Estimates for ideal, clean interfaces

According to surrogate r2SCAN+rVV10, P4132 Nb3Al2C(100) on R-3m BaTiF6(10-10) (remark: this method failed a lab check: work of separation) has a separation work of 1.02 J m-2.

At the surrogate r2SCAN+rVV10 level, P-6m2 NbN(10-10) covered by P21/c MoO2(10-1) shows a separation work of 1.64 J m-2.

According to surrogate r2SCAN+rVV10, CuPd(110) bonded to Mo-terminated MoB2(0001) (remark: this method has passed no lab check, and failed one on pairs that react) has an ideal work of separation (W_sep) of 4.28 J m-2.

According to surrogate r2SCAN+rVV10, Pm-3m HoHg(110) covered by I4/m Ti5Te4(110) has a separation work of 1.38 J m-2.

At the surrogate r2SCAN+rVV10 level, R-3m AgInO2(01-12) covered by Pnma Pt2Ge3(100) (remark: this method failed a lab check: work of separation) shows a separation work of 1.46 J m-2.

At the surrogate r2SCAN+rVV10 level, Fm-3m PrH2(110) covered by Pm-3m Sc3InN(110) shows a separation work of 1.41 J m-2.

At the surrogate r2SCAN+rVV10 level, I-42d ZnCN2(100) covered by Fd-3m LuRh2(111) (remark: this method failed a lab check: work of separation) shows a separation work of 2.16 J m-2.

According to surrogate r2SCAN+rVV10, P63mc CdSe(11-20) covered by Pnma Ca2Si(001) has a separation work of 1.18 J m-2.

At the surrogate r2SCAN+rVV10 level, I4/mmm SrO2(001) covered by Fm-3m GeTe(110) shows a separation work of 0.37 J m-2.

At the surrogate r2SCAN+rVV10 level, P42/mnm MgF2(100) covered by Fm-3m Rb2S(110) shows a separation work of 0.57 J m-2.

At the surrogate r2SCAN+rVV10 level, Fm-3m ScS(100) on Im-3 IrAs3(100) (remark: this method failed a lab check: work of separation) shows a separation work of 1.51 J m-2.

According to surrogate r2SCAN+rVV10, P4/nmm LaCuOS(102) on Pm-3m KZnF3(110) has a separation work of 0.9 J m-2.

At the surrogate r2SCAN+rVV10 level, Ir(001) bonded to LaInO3(010) (remark: this method failed a lab check: a work of adhesion's change between two substrates) shows an ideal work of separation (W_sep) of 2.48 J m-2.

According to surrogate r2SCAN+rVV10, Fd-3m YPt2(111) covered by Fm-3m Rh(111) has a separation work of 4.3 J m-2.

According to surrogate r2SCAN+rVV10, Fm-3m Co2MnSi(111) covered by P4/mmm CoPt(001) has a separation work of 4.65 J m-2.

At the surrogate r2SCAN+rVV10 level, Fm-3m KF(100) covered by Pnma Ca2Ge(001) shows a separation work of 0.38 J m-2.